Compound & Functional & Remark & Work of separation [J/m²] \\
\hline
P4/mbm RbAlF₄ (111) on Fm3̄m NiSi₂ (110) & ML-r²SCAN+rVV10 & this method failed a lab check & 0.4 \\
Pnma BiF3(101) on P-43m Cu3VSe4(110), fit 2 & ML-r²SCAN+rVV10 & this method failed a lab check & 0.6 \\